Rough figures, taken from calculations and perturbed at random

compound	symmetry	system	method	remark	result
HfO2	Pca21	vacant O site directly beside a single Sc atom replacing Hf	approximate HSE06	-	binding energy associated with Sc_Hf(0) + v_O(+2) → Sc_Hf–v_O(+2) 0.48 eV
4H-SiC	-	C at a site normally held by Si and S at a site normally held by C side by side	approximate HSE06	C_Si–S_C can rearrange into a lower defect	ε(+1/0) referenced to the valence band edge 2.31 eV
β-Ga2O3	-	H atom at an interstitial site paired with an O_i interstitial	approximate HSE06	-	binding energy with the Fermi level at the host's own trapped hole's level -0.82 eV
wurtzite GaN	P63mc	complex of Cd substituting for Ga and substitutional Cd on the Ga sublattice	approximate HSE06	-	ε(0/-1) referenced to the valence band edge -0.02 eV
α-Al2O3	-	complex of a Ge atom occupying an Al site and substitutional Ti on the Al sublattice	approximate HSE06	-	binding energy for Ge_Al(+1) + Ti_Al(+1) → Ge_Al–Ti_Al(+2) -0.68 eV
wurtzite AlN	P63mc	Y_Al-V_Al complex	approximate HSE06	Y_Al–v_Al can rearrange into a lower defect	position of the 0/-1 level above the VBM 1.58 eV